Estimates for ideal, clean interfaces

Within ML-predicted r²SCAN+rVV10, tetragonal Mo3B2(100) on top of cubic RbF(100) (remark: this method failed a lab check: work of separation) is found to have a work of interfacial separation of 0.98 J m⁻².
P63/mcm Hf5Al3N(10-10) on I4/mmm Y2BiO2(001) was studied in ML-predicted r²SCAN+rVV10, where its work of interfacial separation equals 2.22 J m⁻².